Crystal, Space group, Functional, Remark, Result
a-ITO (In:Sn = 84:16), -, ML-r²SCAN+rVV10, a learned potential made the glass, Young's modulus 112 GPa
"Cmc2₁ K₂Se₃(110) with a Fm3̄m Pd(100) overlayer, fit 3", -, ML-r²SCAN+rVV10 with HSE06 band edges, this method failed a lab check, electron barrier 0.90 eV
"a-Ag-Se-Ge (48 at.% Se and 4 at.% Ge, balance Ag)", -, ML-r²SCAN, a learned potential made the glass, static dielectric constant 19.5
trigonal ZrTc, #164, ML-r²SCAN, -, estimated band gap 0.00 eV